intermetallic IrPdPt4Au16 (No. 225)
functional: ML-r2SCAN
rms Fermi velocity: 7.17 ×10⁵ m/s

K2PbTiSe4 (potassium lead titanium selenide) (No. 3)
functional: ML-r2SCAN+rVV10 shifted to the HSE06 gap
onset of direct absorption at 1 per μm: 2.58 eV

intermetallic Ru3Ir (No. 63)
functional: ML-r2SCAN+rVV10
elastic constant (C11): 621 GPa

AlBPN (R3m)
functional: ML-r2SCAN
largest thickness coupling k2: 1.17 %

V3TlN (vanadium thallium nitride) (No. 221)
functional: ML-r2SCAN
unscreened plasma energy of free electrons: 2.31 eV

YCo2B4 (yttrium cobalt boride) (No. 71)
functional: ML-r2SCAN
plasmonic quality −ε1/ε2 at 633 nm: 0.03

Hg2Mg6SSe7 (No. 6)
functional: ML-r2SCAN
transverse sound speed: 1.88 km/s

Ca4F10OSr2 (No. 166)
functional: ML-r2SCAN shifted to the HSE06 gap
estimated onset above band gap: 0.220 eV

Mn3Zn14Si (manganese zinc silicide) (No. 164)
functional: ML-r2SCAN
magnetic moment: 0.001 μB per atom

interface of Al0.4375In0.5625P with GaP grown on GaP(001)
functional: ML-HSE06 with spin–orbit coupling
estimated second layer's gap: 2.22 eV

NbOsP (niobium osmium phosphide) (No. 189)
functional: ML-r2SCAN
remark: probably metallic, and in good metals electrons carry most of the heat
minimum lattice thermal conductivity: 1.15 W/(m K)

ScNiRuO (scandium nickel ruthenium oxide) (No. 47)
functional: ML-r2SCAN
interband ε2 (0.75 eV): 34.0